Output of a DFT surrogate for materials that may not exist

With ML-r²SCAN+rVV10, we obtain for In(101) on SrO(110) (rock salt structure) (remark: this method failed a lab check) a work of separation of 1.3 J/m². With ML-r²SCAN+rVV10, we obtain for CaMoO₄(112) covered by Cu₃Au(111) (remark: this method failed a lab check) a work of separation of 0.6 J/m².